Approximate values: calculated results with some random noise added.

Entry for Pd with F in solid solution (700 K): approximate DFT (r2SCAN) free energy of segregation to grain boundaries = -0.6 eV.
Entry for the interface of In0.5Al0.5As on In0.5Ga0.5As(001): approximate DFT (r2SCAN) valence band offset (In0.5Al0.5As less In0.5Ga0.5As) = about -0.20 eV.
Based on approximate hybrid DFT (HSE06), the segregation energy (from the interior of In0.5Al0.5As) for an interstitial fluorine atom at the interface of In$_{0.5}$Al$_{0.5}$As grown on (001)-oriented InP (1.43×10¹⁴/cm²) is estimated at -0.03 eV.
Our approximate hybrid DFT (HSE06) estimate of the binding energy (positive if they attract) (Fermi level at mid-gap) for Ge on Al's site next to N on O's site in alpha-Al2O3 (R-3c) is 1.72 eV.
Q: What is the approximate hybrid DFT (HSE06) transition level below conduction band (+5/+4) for N on O's site next to a vacancy of O in monoclinic HfO2 (P21/c) (remark: the host may rearrange around N_O–v_O(+5))? A: about 4.8 eV.
Going by approximate DFT (r2SCAN), the segregation energy (from the interior of Si) for the Si/Si$_{0.75}$Ge$_{0.25}$(001) heterojunction with Br incorporated interstitially at the interface (0.83×10¹⁴/cm²) (remark: the alloy is an ordered stand-in) should be -0.1 eV.
Here the binding energy (positive if they attract) (between neutral defects) for the complex formed by boron replacing silicon and scandium replacing silicon in 4H-SiC (P6$_{3}$mc) is given by approximate hybrid DFT (HSE06) as 1.35 eV.
Here the hole barrier from the first layer into the second for the In$_{0.1875}$Al$_{0.8125}$As$_{0.125}$P$_{0.875}$/AlGaAs (43.75% Al) heterojunction, (001) orientation, at the in-plane lattice constant of In$_{0.5}$Ga$_{0.5}$P is given by approximate HSE06 + spin-orbit coupling as about -0.63 eV.
System: the complex formed by carbon replacing oxygen and sodium at an interstitial site in α-quartz SiO$_{2}$ (P3$_{2}$21) (remark: C_O–Na_i(+3) may not be converged; C_O–Na_i(+2) may not be converged; the host may rearrange around C_O–Na_i(+3)); functional: approximate DFT (r2SCAN); transition level above valence band (+3/+2): about 0.14 eV.
For a system consisting of the complex formed by magnesium replacing hafnium and hydrogen at an interstitial site in o-HfO$_{2}$ (Pca2$_{1}$) (remark: the host may rearrange around Mg_Hf–H_i(+1); the host may rearrange around Mg_Hf(0)), the approximate hybrid DFT (HSE06) binding energy (positive if they attract) (Mg_Hf(0) + H_i(+1) → Mg_Hf–H_i(+1)) is 1.15 eV.
Checked the approximate HSE06 + spin-orbit coupling hole barrier from the first layer into the second for Hg0.3125Zn0.375Cd0.3125S/Ge on GaAs(110) and got -1.44 eV.
If approximate r2SCAN with HSE06 band edges is used for TiRe on a c-BN(110) substrate (remark: this method failed its lab check), the resulting hole barrier is about 2.82 eV.
We consider C on Si's site next to a vacancy of Si in diamond cubic Si (Fd-3m), for which the approximate hybrid DFT (HSE06) binding energy (positive if they attract) (between neutral defects) is 0.8 eV.
Estimated electron barrier from the first layer into the second for the InAsSb (25% Sb)/InGaSb (12.5% In) heterojunction, (001) orientation, at the in-plane lattice constant of InAs (approximate HSE06 + spin-orbit coupling): about 0.6 eV.
Using approximate r2SCAN+rVV10 with HSE06 band edges, we find that the valence offset (film less substrate) for a BiOBr(001)/Y$_{2}$MoO$_{6}$(100) stack is -1.33 eV.
For the vacancy formation energy for migration of the $\mathrm{Mo_{Au}}$–$\mathrm{V_{Au}}$ pair in Au, the approximate DFT (r2SCAN) value is 0.69 eV.
